{"compound": "AlB(111) surface", "space_group": "Cmcm, orthorhombic", "method": "ML-BEEF-vdW, on RPBE's structures", "H adsorption energy (BEEF-vdW) [eV]": -0.25}
{"compound": "Zn3TaN4", "space_group": "Pmn21", "system": "(100) surface", "method": "ML-RPBE", "ΔE_ads(H2O) at the RPBE level [eV]": -0.65}
{"compound": "ScTiNb3Hg2N4(111) surface", "space_group": "Cc, monoclinic", "method": "an ML model of the study of adsorption in HSE06 (starting from r²SCAN's structures)", "energy of oxygen adsorption with the Heyd–Scuseria–Ernzerhof (HSE06) functional [eV]": -1.69}
{"compound": "Mg2FeIr2Rh", "space_group": "P2", "system": "(11-1) surface", "method": "ML-RPBE", "DFT-RPBE adsorption energy E_ads of H [eV]": -0.70}
{"compound": "Ge3TeS2", "space_group": "P3m1", "system": "(11-20) surface", "method": "an ML model of the study of adsorption in HSE06+D4 (starting from r²SCAN+rVV10's structures)", "HSE06+D4 adsorption energy of sulfur [eV]": 0.16}
{"compound": "W4Mo3Cr(100) surface", "space_group": "P4/mmm, tetragonal", "method": "an ML model of the study of adsorption in HSE06+D4 (starting from r²SCAN's structures)", "HSE06+D4 adsorption energy of oxygen [eV]": -2.24}
{"compound": "ZrRuS(110) surface", "space_group": "F-43m, cubic", "method": "ML-RPBE", "DFT-RPBE adsorption energy E_ads of N [eV]": -0.97}
{"compound": "LaCuGa2Al", "space_group": "I-4m2", "system": "(103) surface", "method": "an ML model of the study of adsorption in HSE06+D4 (starting from r²SCAN+rVV10's structures)", "CO adsorption energy (HSE06+D4) [eV]": -0.94}
{"compound": "YCuAlP(110) surface", "space_group": "P2_1/m, monoclinic", "method": "ML-RPBE", "DFT-RPBE adsorption energy E_ads of H [eV]": -0.46}
{"compound": "DyPt2Sc3", "space_group": "P6/mmm", "system": "(10-10) surface", "method": "an ML model of the study of adsorption in HSE06+D4 (starting from r²SCAN's structures)", "HSE06+D4 adsorption energy of hydrogen [eV]": -1.27}
{"compound": "AuCo(001) surface", "space_group": "P4/nmm, tetragonal", "method": "ML-r²SCAN", "hydrogen adsorption energy calculated with the r²SCAN functional [eV]": 0.16}
{"compound": "Y4Ge3Si", "space_group": "Pmm2", "system": "(001) surface", "method": "ML-RPBE", "ΔE_ads(NH2) at the RPBE level [eV]": -0.84}
{"compound": "KOsBeH7(001) surface", "space_group": "P2_1, monoclinic", "method": "an ML model of the study of adsorption in HSE06+D4 (starting from r²SCAN+rVV10's structures)", "HSE06+D4 adsorption energy of sulfur [eV]": 0.24}
{"compound": "Hf10Zr3Sb3(0001) surface", "space_group": "P-62m, hexagonal", "method": "an ML model of the study of adsorption in HSE06+D4 (starting from r²SCAN's structures)", "CO adsorption energy (HSE06+D4) [eV]": -3.78}
{"compound": "MgZnSnIrCO8(110) surface", "space_group": "P2_12_12_1, orthorhombic", "method": "ML-BEEF-vdW, on RPBE's structures", "H adsorption energy (BEEF-vdW) [eV]": -1.18}
{"compound": "AlGe(001) surface", "space_group": "P-1, triclinic", "method": "ML-r²SCAN", "hydrogen adsorption energy calculated with the r²SCAN functional [eV]": 0.04}
{"compound": "ScFe3Co2", "space_group": "P6/mmm", "system": "(10-13) surface", "method": "ML-RPBE", "DFT-RPBE adsorption energy E_ads of H [eV]": -0.64}
{"compound": "MgScBi(001) surface", "space_group": "P4/nmm, tetragonal", "method": "an ML model of the study of adsorption in HSE06+D4 (starting from r²SCAN's structures)", "CO adsorption energy (HSE06+D4) [eV]": -0.68}
{"compound": "CrHfSe4(11-1) surface", "space_group": "P2/m, monoclinic", "method": "an ML model of the study of adsorption in HSE06+D4 (starting from r²SCAN's structures)", "CO adsorption energy (HSE06+D4) [eV]": -0.70}
{"compound": "Pd7InAs2", "space_group": "Pmm2", "system": "(001) surface", "method": "an ML model of the study of adsorption in HSE06 (starting from r²SCAN's structures)", "HCOO adsorption energy (HSE06) [eV]": -0.82}
{"compound": "phosphorus pentoxide(001) surface", "space_group": "Pnma, orthorhombic", "method": "ML-r²SCAN", "r2SCAN-calculated adsorption energy E_ads for H2O [eV]": -1.00}
{"compound": "NdPd12B6", "space_group": "R-3m", "system": "(02-21) surface", "method": "ML-RPBE", "DFT-RPBE adsorption energy E_ads of H [eV]": -0.32}
{"compound": "ordered Hf0.75Zr0.25C(100) surface", "space_group": "Pm-3m, cubic", "method": "ML-r²SCAN", "r2SCAN-calculated adsorption energy E_ads for CO [eV]": -1.41}
{"compound": "P2MoIn(001) surface", "space_group": "P4/mmm, tetragonal", "method": "ML-RPBE", "DFT-RPBE adsorption energy E_ads of C [eV]": 3.38}